Estimates, from a fitted model

For each compound: ML-estimated P-wave velocity [km/s]; ML-estimated formation energy [eV/atom]; ML-estimated average volume per atom [Å³]; ML-estimated modulus of rigidity [gigapascals]
B₄N: 14.6 -0.45 7.24 210
Mg₃Ga₂Si₃O₁₂: 8.2 -2.97 9.68 80
Fe₂S₃: 5.1 -0.54 15.86 38
Fe₂GeH₂O₅: 5.7 -1.52 10.26 37
Ba₀.₄₂Ni₄Sb₁₀.₉₃Sn₁.₀₇: 4.22 -0.23 23.0 42
NaMnSbAs2: 3.38 -0.32 23.3 17
Ba0.92Ni4As6.41Sn5.59: 4.52 -0.36 20.5 47